Estimates, from a fitted model

# ML-estimated modulus of compression [GPa]; ML-estimated enthalpy of formation ΔH_f [eV per atom]
Ca(RuSb₃)₄ = 100 -0.32
La₄HfGe₅ = 77 -0.9
BaTbBr5 = 25.1 -2.4
Al0.8Co6.32W0.8624Au0.0176 = 208 -0.09
TmSiSb = 82 -0.72
Mo₆AlGaC₄ = 239 -0.20
BaSr(CO₃)₂ = 54 -2.5
DyAlIn (P-62m) = 71 -0.55
PdBr = 32.1 -0.36
Y₄Ge₃C₄ = 99 -0.53
SrB₂ = 99 -0.27
Mn₄Ru₂O = 155 -0.53
Ba₃N₄ = 39.6 -0.64
Er2(WO4)3 = 73 -2.7
Ca₀.₉Mg₀.₁F₂ = 82 -4.2
Cs₅Eu₂F₉ = 25.2 -3.3
LaOsGe3 = 110 -0.57
CuS₃ = 40.3 -0.10
Hf9SiFe4 (P63/mmc) = 136 -0.33
AgB₄In = 145 0.04
HgTe₀.₈₇S₀.₁₃ = 47.2 -0.16
Ti3Cr2NiO = 187 -0.9
HfC2 = 216 -0.48
TmFeS₃ = 76 -1.4
YDyO₃ = 153 -3.9
AgCaZn₂F₇ = 74 -2.8
Sm₃Gd₃Mn₂Rh₉ = 121 -0.65
Rb2Mo5O16 = 39.7 -2.0
Fe7Ni2O11 (C2/m) = 181 -1.6
Sr₂MgO₄ = 103 -2.7
Rb₂FeWO₈ = 28.4 -1.7
PtAlCu₂ = 173 -0.49